Surrogate-model predictions (not simulated directly).

With ML-DFT (r2SCAN), we obtain for hexagonal LaFe3Au2 in P6/mmm a plasma frequency of 3.57 eV.